Estimates for ideal, clean interfaces

cubic SrN2O6(110) covered by L12 VRh3(100) / ML-estimated r2SCAN+rVV10 (remark: this method failed a lab check: work of separation) / work of separation 1.62 J/m²
orthorhombic CaH2(001) covered by orthorhombic PtGe2(010) / ML-estimated r2SCAN+rVV10 (remark: this method failed a lab check: work of separation) / work of separation 1.07 J/m²
Na(110) on LiGaO2(100) (β-NaFeO2 structure) / ML-estimated r2SCAN+rVV10 (remark: this method failed a lab check: a work of adhesion's change between two substrates) / work of separation 1.47 J/m²
F-43m AlAs(100) on Pbca ZnSb(100) / ML-estimated r2SCAN+rVV10 / work of separation 1.58 J/m²
kesterite Cu2ZnGeTe4(001) covered by spinel ZnCr2O4(100) / ML-estimated r2SCAN+rVV10 / work of separation 1.21 J/m²
rhombohedral Ba3Nb2O8(01-12) covered by cubic AgBr(100) / ML-estimated r2SCAN+rVV10 / work of separation 0.56 J/m²
Pm-3m VIr3(110) on Pm-3m ErMg(111) / ML-estimated r2SCAN+rVV10 / work of separation 4.44 J/m²
hexagonal MgB2(0001) covered by hexagonal NbSi2(10-10) / ML-estimated r2SCAN+rVV10 / work of separation 4.12 J/m²
Cmcm YGe3(010) on Pnnm NiSb2(101) / ML-estimated r2SCAN+rVV10 / work of separation 1.98 J/m²
orthorhombic HfSi2(021) covered by η′-Cu6Sn5(001) / ML-estimated r2SCAN+rVV10 / work of separation 1.91 J/m²
monoclinic XeF4(10-2) covered by rhombohedral CuAlO2(01-12) / ML-estimated r2SCAN+rVV10 / work of separation 1.47 J/m²
Ti(0001) bonded to MgB-terminated MgB2(10−14) / ML-estimated r2SCAN+rVV10 (remark: this method has passed no lab check, and failed one on pairs that react) / work of separation 3.83 J/m²
hexagonal Ru(10-10) covered by tetragonal V3B2(110) / ML-estimated r2SCAN+rVV10 / work of separation 5.97 J/m²
hexagonal MoN(10-10) covered by TiSi2(010) [Cmcm] / ML-estimated r2SCAN+rVV10 / work of separation 3.35 J/m²
orthorhombic ScSi(001) covered by A15 Nb3Te(111) / ML-estimated r2SCAN+rVV10 / work of separation 3.1 J/m²
I4/mmm Ba2HfS4(001) on Fm-3m CaO(100) / ML-estimated r2SCAN+rVV10 / work of separation 0.48 J/m²
CsCl-type YbIn(110) covered by hexagonal NbN(10-11) / ML-estimated r2SCAN+rVV10 / work of separation 2.66 J/m²
cubic CaS(100) covered by tetragonal MoSi2(001) / ML-estimated r2SCAN+rVV10 (remark: this method failed a lab check: work of separation) / work of separation 0.7 J/m²
P63/mmc ZrNi3(10-10) on I4/mcm Cr5B3(001) / ML-estimated r2SCAN+rVV10 / work of separation 5.14 J/m²
cubic KTaO3(100) covered by hexagonal InGaO3(0001) / ML-estimated r2SCAN+rVV10 / work of separation 1.11 J/m²
rhombohedral Pd20Te7(11-20) covered by cubic ZrRh3(100) / ML-estimated r2SCAN+rVV10 / work of separation 3.48 J/m²
triclinic Nb2Se9(001) covered by bcc Cr(100) / ML-estimated r2SCAN+rVV10 (remark: this method failed a lab check: work of separation) / work of separation 2.58 J/m²
Cmcm CaTi2O4(021) on P63/mmc Ti2GaC(0001) / ML-estimated r2SCAN+rVV10 / work of separation 3.47 J/m²
cubic TaN(100) covered by L12 NbRh3(100) / ML-estimated r2SCAN+rVV10 / work of separation 3.79 J/m²
orthorhombic BaBr2(100) covered by β-Mn-type Mo3Al2C(100) / ML-estimated r2SCAN+rVV10 (remark: this method failed a lab check: work of separation) / work of separation 0.84 J/m²
I4/mcm Nb5Si3(101) on P4/mmm TiAl(101) / ML-estimated r2SCAN+rVV10 / work of separation 3.74 J/m²
tetragonal Ba2ZnN2(101) covered by trigonal BaMg2As2(0001) / ML-estimated r2SCAN+rVV10 / work of separation 0.93 J/m²
spinel MgIn2S4(100) covered by bcc V(110) / ML-estimated r2SCAN+rVV10 (remark: this method failed a lab check: work of separation) / work of separation 2.52 J/m²
Pnma SrRuO3(010) on P4/nmm ZrS(001) / ML-estimated r2SCAN+rVV10 / work of separation 3.07 J/m²
perovskite Ti3AlC(110) covered by cubic LaPd3(110) / ML-estimated r2SCAN+rVV10 / work of separation 4.78 J/m²
Fm-3m Al(100) on Pm-3m Ca3SnO(110) / ML-estimated r2SCAN+rVV10 (remark: this method failed a lab check: work of separation) / work of separation 1.1 J/m²
tetragonal HgI2(001) covered by tetragonal AgGaSe2(101) / ML-estimated r2SCAN+rVV10 / work of separation 0.2 J/m²